Approximate values from a learned model for known or invented materials (not simulated directly).

1. LaMg₃Cu [P2₁/m, monoclinic]: ML-DFT-r2SCAN estimated band gap 0.00 eV
2. In₃₁AsO₄₈ (0001) surface [R3, rhombohedral]: ML-DFT-r2SCAN surface energy 0.95 J/m²